Surrogate-model predictions for materials that may not exist.

* HfGeO4 (space group I41/amd): ML-G0W0 with spin-orbit coupling predicted energy gap 6.90 eV